Read every value below as a machine-learned estimate of what the stated method would give, not as a calculation or measurement. Some random noise has been added.

The table lists the estimated r2SCAN+rVV10 relaxed film-substrate work of separation for the Ag(001)/Si-ended A15-type V3Si(111) interface after the addition of 0.43 ML of C (remark: this method has passed no lab check, and failed one on pairs that react) as 1.89 J/m².
The predicted best-site segregation energy (interface minus semiconductor interior) for the Na_i defect at the interface of Mo2B on Si(001) (remark: an idealized interface), using estimated r2SCAN, is about -1.3 eV.
Property: neutral complex binding energy; system: the Na-on-Ge substitution adjacent to Hf occupying one Si site in SiGe; estimated HSE06 value: 2.9 eV.
What does estimated HSE06 give for the binding energy (cost of moving the two defects far apart, all species neutral) of germanium containing Na at a site normally held by Ge and Hf on the Ge sublattice as nearest neighbours? 2.14 eV.
At the estimated r2SCAN+rVV10 level, the interfacial work of separation (both surfaces relaxed, impurity retained by the one that binds it more strongly) for the interface between CuZn(110) and MgO(110) (rock salt structure) containing N at 0.58 monolayer coverage (remark: this method failed a lab check: a work of adhesion's change between two substrates) is about 1.2 J/m2.
At the estimated r2SCAN level, the interfacial work of separation for a film of Os(0001) on C-ended WC(0001) (tungsten carbide structure) with Ti impurities at 4.6e14 cm⁻² at the interface (remark: not checked against measurements) is 2.5 J/m2.
Estimated r2SCAN puts the segregation energy (energy change on moving the dopant from inside the semiconductor to its most stable interface site) for a single Cu interstitial at an interface site in the Al/Si(001) stack (remark: an idealized interface) at about -1.2 eV.
Estimated r2SCAN+rVV10 predicts the film-substrate work of separation (including relaxation, with the impurity remaining on the surface where it is more stable) for YTaO4(010) (M′-fergusonite structure) covered first with a sheet density of 7.5e14 B atoms per cm² and then with Cu(111) (remark: this method failed a lab check: a work of adhesion's change between two substrates) to be 0.81 J/m².
The pairwise binding energy for P substituting for Ge as a nearest neighbour of an interstitial Mn atom in SiGe, ordered as zinc blende (the real alloy is random) (remark: all defects neutral), according to estimated HSE06, is about 0.7 eV.
For the relaxed adhesion energy (work per area to split the interface, minimized over which surface keeps the impurity) of orthorhombic perovskite-type LaScO3(100) coated with W(110), with an amount of Mg equivalent to 0.25 ML at the boundary (remark: not checked against measurements), estimated r2SCAN yields 0.7 J/m².
With the estimated HSE06 functional, the overall cluster binding energy (all species neutral, positive when more stable than the fully separated parts) for a vacant site bordered by two Al and two As in substitutional positions in Ge works out to 3.59 eV.
